The following values are all machine-learning estimates of the named functional's results, rather than calculations or measurements. Some random noise has been added.

Applied to substitutional Al at the interface of Os on Ge(111) (remark: an idealized interface), estimated r2SCAN gives the interface segregation energy as -1.19 eV.
[estimated HSE06] The interstitial trapping energy for interstitial Zn bound to a monovacancy with three P substituted in its first shell in germanium (remark: all defects neutral) is 4.64 eV.
Within the estimated HSE06 approximation, the stepwise interstitial binding energy for the defect in germanium made by adding one Mn atom in an interstitial position to a single N4V defect (remark: all defects neutral) takes the value 1.4 eV.
Next is the Al-on-Si substitution adjacent to the Li_Si substitutional defect in silicon, where estimated HSE06 puts the neutral-state binding energy at about 1.54 eV.
In the estimated r2SCAN description of an interface between amorphous CaO and Si(001) containing Cl at an interstitial site (remark: an idealized interface; a learned potential made the glass), the energy of segregation (dopant at the optimal interface site minus dopant in the semiconductor) is -6.2 eV.
In the case of Cu(001)/NbC(110) (rock salt structure) with 13.2 F atoms per square nanometre between film and substrate (remark: this method has passed no lab check, and failed one on pairs that react), the relaxed interfacial work of separation from estimated r2SCAN+rVV10 is 1.5 J/m2.
Method: estimated r2SCAN; property: interface segregation energy (referenced to the dopant inside the semiconductor, negative if the best interface site attracts it); structure: Li at an interstitial site sitting between the NiGe (MnP type) film and the Si(110) surface (remark: an idealized interface); value: about -0.8 eV.
With the estimated HSE06 functional, the neutral-pair binding energy (positive when the pair is more stable than its separate neutral parts) for the nearest-neighbour pair of one Mg atom in place of a host Si atom and Sb at a site normally held by O in SiO2 (P3221) works out to 5.8 eV.
Our estimated HSE06 estimate of the capture energy (drop in energy on adding one neutral interstitial to the neutral cluster) for the defect in silicon made by adding an extra Mn atom between lattice sites to the vacancy-dopant cluster Sn4V is 2.2 eV.
The estimated HSE06 number for the pair dissociation energy (energy needed to split the neutral pair into isolated neutral defects) of the 1NN complex of Pt on a host lattice site with the Bi_Ge substitutional defect in germanium is 1.27 eV.
Density functional theory with estimated r2SCAN puts the solute segregation energy (energy with the dopant at its preferred interface site less that with it in the semiconductor) for Zn occupying one Si site at the buried interface of Ta2Ni-covered Si(001) (remark: an idealized interface) at about -1.9 eV.
The table lists the estimated HSE06 pair binding energy (energy of the isolated neutral defects minus that of the neutral pair) for the N_O substitutional defect directly beside the Bi_O substitutional defect in monoclinic HfO2 as 1.0 eV.
